crystal, space group, theory, remark, highest phonon wavenumber at q = 0 (without LO–TO splitting) [cm^-1]
Ba9Ru2PtBr2O15, P-3m1, ML-DFT (r2SCAN), without LO-TO splitting, 702
LaGa8Si6, P4/mmm, ML-DFT (r2SCAN), without LO-TO splitting, 368
Mg2AlGaSe5, I-4, ML-r2SCAN+rVV10, without LO-TO splitting, 379
Li2BaSiO4, I-42m, ML-r2SCANh, without LO-TO splitting, 868
ZnInGaSe4, I-4, ML-DFT (r2SCAN), without LO-TO splitting, 247
CaH2P4S12, P21/c, ML-DFT (r2SCAN), without LO-TO splitting, 1559
BaPm4Nb2Cu8O18, R3m, ML-DFT (r2SCAN), without LO-TO splitting, 786
Rb2Pb4I5Br5, P-3, ML-r2SCAN+rVV10, without LO-TO splitting, 141